Neural-network predictions for known or invented materials (not simulated directly):

Q: What does ML-r2SCAN meta-GGA give for IrSi on BeTe(110)?
A: The γ_int is 1.6 J m⁻².

Q: What does ML-r2SCAN meta-GGA give for the silver/aluminum nitride (000-1) metal-semiconductor junction?
A: The γ_int is 2.2 J m⁻².

Task: estimate the ML-r2SCAN meta-GGA result for the thallium/In2AsP(001) metal-semiconductor junction.
Answer: γ_int 0.6 J m⁻²

Task: estimate the ML-r2SCAN meta-GGA result for the La2Sn5/AlGaN2(0001) metal-semiconductor junction.
Answer: γ_int 0.9 J m⁻²

Task: estimate the ML-r2SCAN meta-GGA result for the tungsten digermanide/zinc sulfide (001) metal-semiconductor junction.
Answer: γ_int 1.4 J m⁻²

Task: estimate the ML-r2SCAN meta-GGA result for the Pd3P/F-terminated diamond(100) metal-semiconductor junction.
Answer: γ_int -3.0 J m⁻²

Task: estimate the ML-r2SCAN meta-GGA result for the AuIn2/silicon(110) metal-semiconductor junction.
Answer: γ_int 0.9 J m⁻²

Task: estimate the ML-r2SCAN meta-GGA result for the dimolybdenum carbide/aluminum arsenide (001) metal-semiconductor junction.
Answer: γ_int 1.8 J m⁻²

Q: What does ML-r2SCAN meta-GGA give for MgIn on CdZnTe2(001)?
A: The γ_int is -0.2 J m⁻².

Task: estimate the ML-r2SCAN meta-GGA result for the YNi3/aluminum nitride (000-1) metal-semiconductor junction.
Answer: γ_int 1.6 J m⁻²

Task: estimate the ML-r2SCAN meta-GGA result for ZrB2 on In2AsP(110).
Answer: γ_int 1.5 J m⁻²

Task: estimate the ML-r2SCAN meta-GGA result for the titanium digermanide/gallium nitride (0001) metal-semiconductor junction.
Answer: γ_int 1.1 J m⁻²